| Formula | Space group | Case | Method | Remark | Result |
|---|---|---|---|---|---|
| SnBi4Te7 | P-3m1 | Te-site vacancy (VTe), in the growth that favours it most | ML-r2SCAN with HSE06 band edges | further charges may be stable | defect formation energy E^f for a mid-gap Fermi level 1.27 eV |
| TaAs(001) [I4_1md]/CdTe(111)B [F-43m] stack | - | - | ML-r2SCAN+rVV10 | this method failed a lab check | work of separation 2.54 J/m² |
| CdS0.6875Te0.3125/Al0.5Ga0.5Sb heterojunction, coherently strained to (001)-oriented In0.75Al0.25As | - | - | ML-HSE06 with spin–orbit coupling | this method failed a lab check | hole barrier from CdS0.6875Te0.3125 into Al0.5Ga0.5Sb -1.14 eV |
| Nb/F-terminated diamond(111) Schottky junction | - | - | ML-r²SCAN | - | specific interfacial energy -3.39 J/m² |
| In0.125Al0.8125Ga0.0625As0.6875P0.3125/In0.25Al0.75P heterojunction, coherently strained to (001)-oriented GaAs | - | - | ML-HSE06 with spin–orbit coupling | this method failed a lab check | hole barrier from In0.125Al0.8125Ga0.0625As0.6875P0.3125 into In0.25Al0.75P 0.28 eV |
| Pd3InBi2 | Cmcm | - | ML-GGA-PBEsol | - | heat of formation -0.36 eV per atom |
| W(110) bonded to Sr-terminated orthorhombic perovskite-type SrSnO3(010) | - | - | ML-r2SCAN+rVV10 with HSE06 band edges | - | Schottky barrier Φ_n -0.17 eV |
| InAs/Zn0.3125Cd0.6875Se0.9375Te0.0625 heterojunction, coherently strained to (110)-oriented In0.375Ga0.625Sb | - | - | ML-HSE06 with spin–orbit coupling | this method failed a lab check | electron barrier from InAs into Zn0.3125Cd0.6875Se0.9375Te0.0625 0.45 eV |
| FeInRb2O4 | R3m | - | ML-HSE | - | estimated band gap E_g 3.50 eV |
| WY3C3(041) slab | Cmcm | - | ML-r²SCAN | - | F adsorption energy (r2SCAN) -3.43 eV |
| CoBeSbS2 | Pca2_1 | - | ML-HSE | - | estimated band gap E_g 1.57 eV |
| Ge2SSe | R3m | Al on Ge's site | ML-DD-RSH-CAM | further charges may be stable | charge-state transition level (0/1-) referenced to the VBM 0.42 eV |
| FeB(110) [Pnma]/TeO3(01-12) [R-3c] stack | - | - | ML-r2SCAN+rVV10 | this method failed a lab check | work of separation 4.16 J/m² |
| amorphous Te0.8Ti0.12Ta0.08O2.04 | - | - | ML-r2SCAN+rVV10 | a learned potential made the glass | mass density 5.59 g/cm^3 |
| Ga3InSc5(10-11) slab | P6_3/mcm | - | ML-r²SCAN | - | E_vac − E_F 3.52 eV |
| Ga14PuLaSe7S17 | C2 | - | ML-HSE | - | estimated band gap E_g 2.50 eV |
| W2V2O11 | C2/m | - | ML-r2SCAN+U+rVV10 | - | shear modulus of elasticity 52 GPa |
| HoHg(100) [Pm-3m] deposited on K2MgH4(001) [I4/mmm], fit 2 | - | - | ML-r2SCAN+rVV10 with HSE06 band edges | this method failed a lab check; 4f levels left out | Schottky barrier Φ_n 0.89 eV |
| Si0.5Ge0.5/Si0.25Ge0.75 heterojunction, coherently strained to (001)-oriented Si | - | - | ML-HSE06 with spin–orbit coupling | this method failed a lab check | electron barrier from Si0.5Ge0.5 into Si0.25Ge0.75 0.10 eV |
| amorphous Si0.91B0.09OxNy (N/(N+O) = 0.35) | - | - | ML-r2SCAN+rVV10 | a learned potential made the glass | mass density 2.49 g/cm^3 |
| In0.3125Ga0.6875P0.5625Sb0.4375/Al0.875Ga0.125As0.625Sb0.375 on In0.5Al0.5As(001) | - | - | ML-HSE06 with spin–orbit coupling | this method failed a lab check | electron barrier from In0.3125Ga0.6875P0.5625Sb0.4375 into Al0.875Ga0.125As0.625Sb0.375 0.26 eV |
| CuKS | Pnma | substitutional Rh on the Cu site (RhCu), in the growth that favours it most | ML-r2SCAN+rVV10 with HSE06 band edges | further charges may be stable | defect formation energy E^f for a mid-gap Fermi level 2.00 eV |
| amorphous Sr56Fe36Y8 | - | - | ML-r²SCAN | a learned potential made the glass | mass density 3.67 g/cm^3 |
| AlZnKAs2 | P1 | Al-site vacancy (VAl), in the growth that favours it most | ML-r2SCAN+rVV10 with HSE06 band edges | further charges may be stable | defect formation energy E^f for a mid-gap Fermi level 1.57 eV |